Estimated by a model fitted to DFT

Q: What does estimated HSE06 hybrid DFT give for Be on Hf's site next to interstitial N in monoclinic HfO2 in P21/c?
A: The binding energy Eb (neutral defects, positive if bound) is 4.81 eV.